# Output of a DFT surrogate for materials that may not exist (not simulated directly)

CsSeF6 [R-3m, no. 166] was studied in ML-r2SCAN, where its in-plane electron effective mass m*_ab equals 7.3 m₀.

Within ML-r2SCAN, Li3ScSe3 [R-3] is found to have an in-plane electron effective mass m*_ab of 1.87 m₀.

Within ML-r²SCAN+rVV10, Sr2Be2Sb2S [I4/mmm] is found to have an in-plane electron effective mass m*_ab of 0.218 m₀.

Within ML-r2SCAN, EuCuTeF [P4/nmm, no. 129] is found to have an in-plane electron effective mass m*_ab of 0.39 m₀.

the rubidium silver zinc bromide Rb2AgZnBr5 [I4/mcm, no. 140] was studied in ML-r²SCAN+rVV10, where its in-plane electron effective mass m*_ab equals 0.38 m₀.

Within ML-r2SCAN, Sc2(SO4)3 [R-3c, no. 167] is found to have an in-plane electron effective mass m*_ab of 8.8 m₀.

the magnesium chromium molybdenum oxide MgCrMoO6 [P42nm, no. 102] was studied in ML-r²SCAN+U, where its in-plane electron effective mass m*_ab equals 3.1 m₀.

Within ML-r2SCAN, the bismuth aluminum sulfide BiAl2S4 [P4/nnc, no. 126] is found to have an in-plane electron effective mass m*_ab of 4.3 m₀.

InGaF6 [R-3] was studied in ML-r2SCAN, where its in-plane electron effective mass m*_ab equals 0.53 m₀.

Within ML-r²SCAN+U+rVV10, the cesium manganese rubidium chloride CsMnRbCl6 [P312, no. 149] is found to have an in-plane electron effective mass m*_ab of 10.1 m₀.

Within ML-r2SCAN, BeCdSi2Sb4 [I-4, no. 82] is found to have an in-plane electron effective mass m*_ab of 0.272 m₀.

Within ML-r²SCAN+rVV10, Sr2SeBr2 [R-3m, no. 166] is found to have an in-plane electron effective mass m*_ab of 0.47 m₀.

Within ML-r²SCAN+rVV10, CsMgAsCl6 [P312, no. 149] is found to have an in-plane electron effective mass m*_ab of 2.07 m₀.

Within ML-r²SCAN+rVV10, the potassium holmium sulfide KHoS2 [R-3m, no. 166] is found to have an in-plane electron effective mass m*_ab of 0.49 m₀.

Within ML-r²SCAN+U, BaMnSc2O6 [R-3] is found to have an in-plane electron effective mass m*_ab of 3.9 m₀.

PBO3 [R-3c, no. 167] was studied in ML-r²SCAN+U, where its in-plane electron effective mass m*_ab equals 1.36 m₀.